{"compound": "ordered Mg0.25Zn0.75O", "space_group": "Pmn2_1, #31", "system": "point defect H_i, in the growth limit that most favours this defect", "method": "ML-r²SCAN with HSE06 band edges", "remark": "further charges may be stable", "formation energy with Fermi level at valence band top (charge +1) [eV]": -0.92}